A fitted model's guesses for materials that may not exist.

According to ML-DFT (r2SCAN), AgNiLuSr (Pmc2_1, no. 26) has an absorptive part ε2 of the interband dielectric function averaged from 800 to 2500 nm of 33.3.
According to ML-DFT (r2SCAN), AlTi3N (C2/m, no. 12) has an absorptive part ε2 of the interband dielectric function averaged from 800 to 2500 nm of 35.5.
According to ML-DFT (r2SCAN), SrSi2Sb2 (I4/mmm, no. 139) has an absorptive part ε2 of the interband dielectric function averaged from 800 to 2500 nm of 11.2.
According to ML-DFT (r2SCAN), Y2Pd2Ge2C (C2/m) has an absorptive part ε2 of the interband dielectric function averaged from 800 to 2500 nm of 25.7.